A fitted model's guesses for possibly hypothetical materials (not first-principles results):

SrCaPdO3 (C2/m, no. 12) was studied in ML-r2SCAN, where its hole effective mass equals 2.17 m_0.

Within ML-r2SCAN, NaPbF3 (R3c, no. 161) is found to have a hole effective mass of 5.1 m_0.

Na2LiLaCl6 (R3, no. 146) was studied in ML-r2SCAN+U, where its hole effective mass equals 7.4 m_0.

CsAl3 (I-4m2) was studied in ML-r2SCAN, where its hole effective mass equals 0.33 m_0.

Within ML-r2SCAN+rVV10, Rb2Bi2Te3F2 (C2/m) is found to have a hole effective mass of 0.43 m_0.

Within ML-r2SCAN+rVV10, C14H20N2CsO2P (Cc, no. 9) is found to have a hole effective mass of 14.7 m_0.

MgThS3 (Cmcm, no. 63) was studied in ML-r2SCAN, where its hole effective mass equals 0.81 m_0.

Cs2Cu2SeS (Amm2, no. 38) was studied in ML-r2SCAN+rVV10, where its hole effective mass equals 0.99 m_0.

Fr3AlF6 (Fm-3m, no. 225) was studied in ML-r2SCAN, where its hole effective mass equals 8.4 m_0.

Within ML-HSE06 with spin-orbit coupling where it matters, averaged at 300 K, over all directions, Ca5Sn2As6 (P2/m) is found to have a ⟨mh*⟩ (HSE06) of 0.37 m_0.

C6H10BBr4P3O2 (P21) was studied in ML-r2SCAN+rVV10, where its hole effective mass equals 6.8 m_0.

Within ML-r2SCAN, Cs2SrF4 (I4/mmm, no. 139) is found to have a hole effective mass of 5.4 m_0.

Rb2TaI4Cl2 (C2/m) was studied in ML-r2SCAN+rVV10, where its hole effective mass equals 8.0 m_0.

Al4Ge3O12 (C2/m, no. 12) was studied in ML-r2SCAN, where its hole effective mass equals 4.2 m_0.

Hf2NiPdSn2 (Pm, no. 6) was studied in ML-r2SCAN, where its hole effective mass equals 0.71 m_0.

SnSbF5 (P1) was studied in ML-r2SCAN+rVV10, where its hole effective mass equals 3.2 m_0.